Estimates for ideal, clean interfaces

Pm-3m HoHg(110) on Pm-3m AuZn(100) | ML-r2SCAN+rVV10 | work of interfacial separation 2.49 J m-2
I41/amd TbAsO4(100) on P63/mmc InSe(0001) | ML-r2SCAN+rVV10 | work of interfacial separation 0.27 J m-2
ScPd3(100) (Pm-3m)/Er(10-10) (P63/mmc) interface | ML-r2SCAN+rVV10 | work of interfacial separation 3.88 J m-2